Surrogate-model predictions

4H-silicon carbide (P6_3mc), (Sn_Si–Zn_C) defect complex | estimated HSE06 hybrid DFT (remark: shallow levels aren't counted) | transition level ε(+1/0) measured from the VBM: 0.72 eV
corundum (alumina), (Zr_Al–Mn_i) defect complex | estimated HSE06 hybrid DFT | pair binding energy for (Zr_Al–Mn_i)[+2] from Zr_Al[+1] + Mn_i[+1] (isolated defects minus complex): 0.01 eV
monoclinic hafnium oxide (P2_1/c), (Be_Hf–La_Hf) defect complex | estimated HSE06 hybrid DFT (remark: shallow levels aren't counted) | transition level ε(-1/-3) measured from the VBM: 2.08 eV
m-zirconia, (Cd_Zr–V_Zr) defect complex | ML-predicted HSE06 hybrid DFT | pair binding energy for (Cd_Zr–V_Zr)[-2] from Cd_Zr[-2] + V_Zr[0] (isolated defects minus complex): 0.61 eV
gallium nitride (GaN), (Re_Ga–V_N) defect complex | ML-estimated HSE06 hybrid DFT | pair binding energy for Fermi level at the valence band maximum (isolated defects minus complex): -2.12 eV
zinc-blende InP (F-43m), La on In's site next to a vacancy of In | surrogate HSE06 hybrid DFT | pair binding energy for (La_In–V_In)[-3] from La_In[0] + V_In[-3] (isolated defects minus complex): 0.27 eV